Estimated by a model fitted to DFT

bcc tungsten (100)/cubic barium stannate (100) stack
functional: estimated r2SCAN+rVV10
remark: this method failed a lab check: work of separation
work of separation W_sep: 3.2 J m⁻²

CsCl-type YbIn (110)/orthorhombic Zr3AlN (001) stack
functional: estimated r2SCAN+rVV10
work of separation W_sep: 2.2 J m⁻²